# Estimates from a network trained on simulations for known or invented materials (not calculations)

crystal  space group  theory  second-order elastic constant C66 [GPa]
Sr8B7O2N11S4  C2, #5  ML-r2SCAN+rVV10  39.4
Hf3Sn2Se2  C2/m, #12  ML-r2SCAN  45.1
ZrTi4Si3Se16  P2221, #17  ML-r2SCAN+rVV10  25.8
MoCrSbO6  P42nm  ML-r2SCAN+U  219.3
HoPd4As2  P42/mnm  ML-r2SCAN  48.4
Y2NiAu3Al4  P-4m2, #115  ML-r2SCAN  37.1
Sc6GaSi3  C2  ML-r2SCAN  60.0
YBiV2O8  I-4m2, #119  ML-r2SCAN  14.5
DyLu3S6  P21/m, #11  ML-r2SCAN  39.1
LaPd10Pt2  Fmmm  ML-r2SCAN  52.1
V5Ta4Pd  P4/mmm, #123  ML-r2SCAN  51.8
Al7Si3CO11  Fddd  ML-r2SCAN  61.4
ordered Ta0.5Nb0.5W  P4/mmm, #123  ML-r2SCAN  63.5
Ta5Ru9Pt3Rh15  P4mm, #99  ML-r2SCAN  154.4
Ta5NbMn2  P-4m2  ML-r2SCAN  68.8
TaWMo  Imma, #74  ML-r2SCAN  99.6